Output of a DFT surrogate for possibly hypothetical materials.

According to ML-r2SCAN, CrSiTeO8 (R3) has a bulk modulus B of 41.1 GPa.
At the ML-r2SCAN+rVV10 level, Cs3ZnInAgI7 (C2) shows a bulk modulus B of 13.1 GPa.
At the ML-PBEsol level, Ti5VCr2Co6Pt (C2/m) shows a bulk modulus B of 220 GPa.
At the ML-r2SCAN level, ErIr4Al8 (I4/mmm) shows a bulk modulus B of 171 GPa.